# ML estimates for materials that may not exist (not first-principles results)

crystal	space group	method	result
Ho1 O3 Y1	R-3c	ML-r2SCAN, quasi-harmonic to first order	mean linear thermal expansion coefficient at 300 K from r2SCAN 4.1 ppm/°C
Al3 Mn1	I4/mmm	ML-r2SCAN, quasi-harmonic to first order	mean linear thermal expansion coefficient at 300 K from r2SCAN 15.1 ppm/°C
TiSi (titanium monosilicide)	Cmcm	ML-r2SCAN, quasi-harmonic to first order	mean linear thermal expansion coefficient at 300 K from r2SCAN 8.2 ppm/°C
NiGeRh2	P4/mmm	ML-r2SCAN, quasi-harmonic to first order	mean linear thermal expansion coefficient at 300 K from r2SCAN 11.0 ppm/°C
Nb2Ni3Se8	Pbam	ML-r2SCAN meta-GGA	α_V/3 at 300 K 11.1 ppm/°C
B4 Ti1	P4/mbm	ML-r2SCAN meta-GGA	α_V/3 at 300 K 5.9 ppm/°C
Si3H7C3BrO4	P-1	ML-r2SCAN meta-GGA	α_V/3 at 300 K 21.9 ppm/°C
Ni2 O4 Sr1	Pnma	ML-r2SCAN meta-GGA	α_V/3 at 300 K 9.8 ppm/°C